These calculated values have been blurred a little, so none is exact

{"formula": "bixbyite Sc2O3", "case": "Ni on interstitial sites, q = 0", "xc": "approximate HSE06", "migration barrier (in all three dimensions) [eV]": 0.59}
{"formula": "rutile TiO2", "case": "Ta(i) with charge +5", "xc": "approximate r2SCAN", "remark": "r2SCAN's barrier changed by -0.34 eV from the smaller supercell to the larger, so it may not be converged in the cell's size; In r2SCAN another form that isn't compact lies up to 0.2 eV below the one that the barrier counts from", "migration energy (within the (0 0 1) plane) [eV]": 1.25}
{"formula": "polar orthorhombic HfO2", "case": "-5 state of In_Hf–V_Hf pair", "xc": "approximate r2SCAN", "remark": "The guest and the vacancy have formal charges of one sign, so they may repel, and be kept together only by the definition; The r2SCAN search in 96 sites also met a path whose top is at only about 2.2 eV", "migration barrier (within the (0 1 0) plane) [eV]": 2.47}
{"formula": "zircon, ZrSiO4", "case": "+6 state of W(i)", "xc": "approximate r2SCAN", "migration barrier (along [0 0 1]) [eV]": 0.98}
{"formula": "AlN", "case": "+2 state of interstitial Mg atoms, wurtzite", "xc": "approximate r2SCAN", "activation energy for migration (within the (0 0 1) plane) [eV]": 2.06}
{"formula": "germanium", "case": "C(i) carrying total charge 0, unpaired electrons: 2", "xc": "approximate r2SCAN", "hopping barrier for long-range diffusion (in all three dimensions) [eV]": 0.54}
{"formula": "Si2Ti", "sg": "Fddd", "case": "vacancy-mediated vanadium diffusion on the Ti sublattice, C54", "xc": "approximate r²SCAN", "[0 1 1] migration barrier [eV]": 4.02}
{"formula": "NiSi", "case": "P(Si) diffusing via V(Si), orthorhombic", "xc": "approximate r2SCAN", "long-range migration barrier (at least along [0 1 0]) [eV]": 1.79}
{"formula": "SnO", "sg": "P4/nmm", "case": "W atom at an interstitial site carrying total charge +2, tetragonal, unpaired electrons: 2", "xc": "approximate r2SCAN", "remark": "The search reached its limit of time before it had tried every likely hop, so a lower path is likelier than usual; r2SCAN's barrier changed by +0.36 eV from the smaller supercell to the larger, so it may not be converged in the cell's size; If the spin changes on the way, to 0 unpaired electrons, the barrier in r2SCAN could be as low as 2.15 eV; If the spin changes on the way, to 0 unpaired electrons, the barrier in HSE06 could be as low as 2.08 eV", "long-range migration barrier (within the (0 0 1) plane) [eV]": 2.74}
{"formula": "La2O3", "case": "vacancy-assisted Zn on La sites (with V_La) with charge -4, hexagonal", "xc": "approximate r2SCAN", "remark": "The guest and the vacancy have formal charges of one sign, so they may repel, and be kept together only by the definition", "migration barrier (within the (0 0 1) plane) [eV]": 1.52}
{"formula": "fluorite CaF2", "case": "Sn_Ca bound to a nearest-neighbour Ca vacancy [0]", "xc": "approximate r2SCAN", "activation energy for migration (in all three dimensions) [eV]": 1.87}
{"formula": "Ga2O3", "sg": "C2/m", "case": "interstitial bromine diffusion, β-phase, charge +1", "xc": "approximate r2SCAN", "migration barrier (along [0 1 0]) [eV]": 0.46}